Machine-learning estimates, not calculations

Calculations on P4/mmm NbIr(110) on R-3m SrUO4(01-12) with ML-r2SCAN+rVV10 (remark: this method failed a lab check: work of separation) yield a work of separation of 2.3 J/m².
With ML-r2SCAN+rVV10, we obtain for Ni3Sn4(20-1) [C2/m] deposited on W(110) [Im-3m] a work of separation of 3.5 J/m².
With ML-r2SCAN+rVV10, we obtain for Cr3Si(110) [Pm-3n] deposited on Nb2GaC(10-10) [P63/mmc] a work of separation of 4.2 J/m².
With ML-r2SCAN+rVV10, we obtain for V3Ge(110) [Pm-3n] deposited on TaO2(110) [P42/mnm] a work of separation of 3.3 J/m².
With ML-r2SCAN+rVV10, we obtain for Re(10-11) [P63/mmc] deposited on PtSe2(0001) [P-3m1] a work of separation of 2.1 J/m².
With ML-r2SCAN+rVV10, we obtain for GeO2(100) (rutile type) with a Sr(001) overlayer (remark: this method failed a lab check: a work of adhesion's change between two substrates) a work of separation of 2.4 J/m².
Calculations on Pm-3m YbHg(110) on Pn-3m Cu2O(110) with ML-r2SCAN+rVV10 (remark: this method failed a lab check: work of separation) yield a work of separation of 2.8 J/m².
With ML-r2SCAN+rVV10, we obtain for SrMg(110) [Pm-3m] deposited on CuGaTe2(110) [I-42d] (remark: this method failed a lab check: work of separation) a work of separation of 1.5 J/m².